Estimated by a model fitted to DFT

Q: What does estimated r2SCAN+rVV10 give for NbN(10-10) [P-6m2] on top of Ti2InN(10-10) [P63/mmc]?
A: The separation work is 2.2 J/m2.

Q: What does estimated r2SCAN+rVV10 give for C2/c Ta6S(10-1) on Pm-3m HoHg(110)?
A: The separation work is 2.7 J/m2.

Task: estimate the estimated r2SCAN+rVV10 result for V3Sn(100) [Pm-3n] on top of Cs2S3(010) [Cmc21] (remark: this method failed a lab check: work of separation).
Answer: separation work 2 J/m2

Q: What does estimated r2SCAN+rVV10 give for TiS3(001) [P21/m] on top of LiOH(001) [P4/nmm]?
A: The separation work is 0.2 J/m2.